Estimates for ideal, clean interfaces

ML-r2SCAN+rVV10 run on P-3m1 Ta2C(0001) on P63/mmc Ti2InN(0001) finished: work of separation per unit area = 5.9 J m⁻²
ML-r2SCAN+rVV10 run on NiAl(110) on GaN(11−20) (wurtzite structure) (remark: this method failed its lab check) finished: interface separation energy = 1.63 J m⁻²
ML-r2SCAN+rVV10 run on TaIr3(111)/Si(100) (remark: this method failed a lab check: work of separation) finished: work of separation per unit area = 3.65 J m⁻²
ML-r2SCAN+rVV10 run on AgMg(110)–N-terminated Ta2N(0001) interface (remark: this method has passed no lab check, and failed one on pairs that react) finished: interface separation energy = 1.93 J m⁻²
ML-r2SCAN+rVV10 run on Fm-3m LiI(100) on F-43m AlP(110) finished: work of separation per unit area = 0.37 J m⁻²
ML-r2SCAN+rVV10 run on Im-3m Cs(111) on Fm-3m PbF2(111) (remark: this method failed a lab check: work of separation) finished: work of separation per unit area = 0.45 J m⁻²
ML-r2SCAN+rVV10 run on IrO2(110)/NiSb2(010) finished: work of separation per unit area = 1.85 J m⁻²
ML-r2SCAN+rVV10 run on Cmce BaSiN2(010) on Fm-3m CaF2(110) finished: work of separation per unit area = 0.64 J m⁻²
ML-r2SCAN+rVV10 run on Fd-3m YPt2(110) on Fd-3m ZrMo2(110) finished: work of separation per unit area = 4.65 J m⁻²
ML-r2SCAN+rVV10 run on Nb2AlC(10-10)/HoRh(110) finished: work of separation per unit area = 2.54 J m⁻²
ML-r2SCAN+rVV10 run on ZnSe(110)/SnS(100) finished: work of separation per unit area = 0.28 J m⁻²
ML-r2SCAN+rVV10 run on Pnma LaFeO3(110) on F-43m InSb(111)A finished: work of separation per unit area = 0.82 J m⁻²
ML-r2SCAN+rVV10 run on SrTiO3(100)/ZnGeAs2(110) finished: work of separation per unit area = 0.59 J m⁻²
ML-r2SCAN+rVV10 run on NbPd3(112)/Pt(110) finished: work of separation per unit area = 4.36 J m⁻²
ML-r2SCAN+rVV10 run on TaS2(0001)/CuGaSe2(101) (remark: this method failed a lab check: work of separation) finished: work of separation per unit area = 0.41 J m⁻²
ML-r2SCAN+rVV10 run on Ti(0001)/Zr5Te4(110) finished: work of separation per unit area = 2.3 J m⁻²
ML-r2SCAN+rVV10 run on trigonal SiO2(10-10)/Sr2Ge(100) finished: work of separation per unit area = 2.44 J m⁻²
ML-r2SCAN+rVV10 run on Nb3Au(110)/SiO2(001) [P41212] (remark: this method failed a lab check: work of separation) finished: work of separation per unit area = 2.82 J m⁻²
ML-r2SCAN+rVV10 run on Nb3Si(100)/Fe2B(101) finished: work of separation per unit area = 4.24 J m⁻²
ML-r2SCAN+rVV10 run on YCu5(10-10)/TaN(10-10) [P-62m] finished: work of separation per unit area = 4.15 J m⁻²
ML-r2SCAN+rVV10 run on hexagonal Co(10-11)/TaRu(101) finished: work of separation per unit area = 4.92 J m⁻²
ML-r2SCAN+rVV10 run on BaCu2O2(100)/ZrSe2(0001) finished: work of separation per unit area = 0.7 J m⁻²
ML-r2SCAN+rVV10 run on NiAl(110)–brookite-structured TiO2(110) interface (remark: this method failed a lab check: a work of adhesion's change between two substrates) finished: interface separation energy = 0.84 J m⁻²
ML-r2SCAN+rVV10 run on SrTiN2(001)/AgScSe2(10-14) finished: work of separation per unit area = 0.99 J m⁻²